- germanium tantalum oxide glass (Ge₀.₈₅Ta₀.₁₅O₂.₀₇₅): ML-HSE06 (remark: a learned potential made the glass) predicted band gap including tail states 4.90 eV
- BaSiAsP in Cc, (010) surface: ML-r2SCAN specific surface energy 0.64 J m-2
- In₀.₁₈₇₅Al₀.₈₁₂₅As₀.₁₂₅Sb₀.₈₇₅/Al₀.₈₇₅Ga₀.₁₂₅Sb on a (001) InAs substrate: ML-HSE06 + spin-orbit coupling (remark: this method failed a lab check) hole barrier from In₀.₁₈₇₅Al₀.₈₁₂₅As₀.₁₂₅Sb₀.₈₇₅ into Al₀.₈₇₅Ga₀.₁₂₅Sb -0.01 eV
- (001)-oriented Ag₃InI₆ surface in C2, no. 5: ML-r2SCAN+rVV10 specific surface energy 0.17 J m-2